Machine-learning estimates, not calculations

When P63/mmc CuScO2(10-10) on P63/mmc GaSe(0001) is calculated with ML-r²SCAN+rVV10, the ideal work of separation (W_sep) is 0.3 J m⁻². When the cubic LaZn(110)/tetragonal MgF2(110) interface is calculated with ML-r²SCAN+rVV10 (remark: this method failed a lab check: work of separation), the ideal work of separation (W_sep) is 0.77 J m⁻². When the orthorhombic Ti6Ge5(011)/cubic Cu(111) interface is calculated with ML-r²SCAN+rVV10, the ideal work of separation (W_sep) is 2.94 J m⁻². When the orthorhombic HfSi(210)/HfO2(001) (Pbca) interface is calculated with ML-r²SCAN+rVV10 (remark: this method failed a lab check: work of separation), the ideal work of separation (W_sep) is 2.08 J m⁻².